Estimates, from a fitted model

For each compound: ML-estimated E_g [eV]; ML-estimated linear thermal expansion coefficient [×10⁻⁶ K⁻¹]; ML-estimated volume per atom [Å³]; ML-estimated Debye θ [kelvin]; ML-estimated bulk modulus [GPa]
LiAg0.03Cu2.97TiSe4, 1.9 12 20.8 241 46.6
La6Cd3Te12Pd2Se2, 0.69 14 29.7 196 47.8
ScNaW2O6 (scandium sodium tungsten oxide) (space group Pnma), 1.0 9 11.33 461 176
Ba3Ge1.5Bi1.5Te8, 0.58 18 35.4 157 29.2
BaZn2O3 (barium zinc oxide), 3.8 13 14.03 375 111
AgB2CuS4, 3.5 8 15.28 383 112
NaInS0.6Se1.4, 2.6 20 23.5 239 41.4
SmV0.9Ti0.1O4, 3.5 4.6 13.95 410 122
Ca3Lu2(PS4)4, 3.0 13 22.5 276 40.3
SrScGe4N7, 3.4 5.5 12.54 549 157
Cd1.9Zn0.1P2O7, 5.2 6.6 12.16 413 102
Al0.01AsGa0.99, 1.4 6.1 22.7 344 74
K2.97Rb0.03As (potassium rubidium arsenide), 0.9 39 37.5 191 15.0
Ru0.9Zr0.1O2 (ruthenium zirconium oxide) (space group Pa-3), 0.53 6.8 10.18 560 275
RbSnPS5, 2.6 21 26.7 204 18.6
K2NaMnCl6 (potassium sodium manganese chloride) (space group Fm-3m), 2.1 30 25.5 216 21.2
SrN1.6Al0.4, 1.9 13 16.14 390 82
SrY4Pb4O15 (strontium yttrium lead oxide) (space group P-3c1), 2.8 10 13.61 394 157
Cs2Ni2TeBr4 (space group Fm-3m), 1.3 32 31.6 127 15.7
Cd0.05Hg0.95Te (cadmium mercury telluride), 0.16 5.2 33.6 139 43.3
K0.5Li0.5GaSe2 (potassium lithium gallium selenide) (space group I-42d), 2.9 16 25.4 208 31.6
KSSb0.8Bi0.2, 1.1 28 31.8 181 21.6
Sn6YbS8, 1.0 15 24.5 221 37.7
CsSe4SiTb (space group P21), 2.7 19 30.3 166 21.9
MgO0.97F0.03, 7.8 12 9.31 933 160
BeZnO2 (space group I-42d), 5.3 6.8 9.11 659 177
K2VAgS3.75Se0.25, 1.8 26 26.2 198 21.1
Cu1.6Zn1.25Sn0.784Si0.196Se4, 1.2 10 22.8 245 57
Ge0.05Te0.97Pb0.95S0.03, 0.32 20 32.8 169 40.9
magnesium germanium arsenide, 1.5 5.2 24.3 296 63
Ag3SBr0.56I0.44, 1.0 22 22.7 141 44.3
Sr5Bi14O26 (strontium bismuth oxide), 2.8 16 17.45 223 40.3